Estimates for ideal, clean interfaces

ML-estimated r2SCAN+rVV10 gives Ni(111)/LaPO4(010) (remark: this method failed a lab check: a work of adhesion's change between two substrates) a work of separation W_sep of 0.8 J/m². ML-estimated r2SCAN+rVV10 predicts that hexagonal Mo2GaC(0001) with a rhombohedral LaCuO3(01-12) overlayer has a work of separation W_sep of 5.9 J/m². ML-estimated r2SCAN+rVV10 predicts that orthorhombic BeSiN2(010) with a tetragonal Sr4As2O(001) overlayer has a work of separation W_sep of 1.7 J/m². ML-estimated r2SCAN+rVV10 predicts that hexagonal Li3P(0001) with a hexagonal LaZn5(10-10) overlayer (remark: this method failed a lab check: work of separation) has a work of separation W_sep of 1.2 J/m².